Task: estimate the ML-r²SCAN result for Sr3Bi4(130) surface (space group Cmcm).
Answer: r²SCAN ΔE_ads(H) 0.07 eV

Q: What does ML-HSE give for an iodine-on-tellurium substitution (I_Te) in barium telluride (BaTe) (space group Fm-3m) (remark: further charges may be stable)?
A: The (1+/0) defect level above the top of the valence band is 2.29 eV.

Task: estimate the ML-r²SCAN result for Rb3SnO3(NH2) (space group P-1) (at 300 K).
Answer: isotopically pure lattice thermal conductivity 0.99 W/(m·K)

Q: What does ML-r²SCAN give for Au3Cu on Ge(110)?
A: The interfacial energy is 0.59 J/m^2.

Task: estimate the ML-r²SCAN result for CdBON (space group R-3c) (remark: without LO-TO splitting).
Answer: highest phonon wavenumber at q = 0 (without LO–TO splitting) 1544 1/cm

Q: What does ML-r²SCAN give for La6Rh5 (space group Pnnm)?
A: The bulk elastic modulus is 66 GPa.

Q: What does ML-GGA-PBEsol give for TiVCrH2 (space group P4/mbm)?
A: The estimated electronic band gap is 0.00 eV.

Task: estimate the ML-r²SCAN result for LaYMn2Zn2 (space group P-3m1).
Answer: formation energy from the elements -0.18 eV per atom

Task: estimate the ML-GW (G0W0 from r²SCAN) result for Bi3Sb2H15O15 (space group P63/m).
Answer: estimated electronic band gap 5.57 eV

Task: estimate the ML-r²SCAN+rVV10 result for Li6AlGaBi2P2 (space group Ibam).
Answer: r2SCAN-BTE orientationally averaged lattice thermal conductivity at 300 K in the isotopically pure limit 1.73 W/(m·K)

Q: What does ML-r²SCAN+rVV10 give for Rb2LiVS4 (space group P3m1) (at 300 K)?
A: The isotopically pure lattice thermal conductivity is 0.62 W/(m·K).

Task: estimate the ML-r²SCAN+rVV10 result for the Hf(0001)/β-silicon nitride-structured Si3N4(0001) interface (remark: this method failed a lab check).
Answer: interfacial work of separation 3.71 J/m^2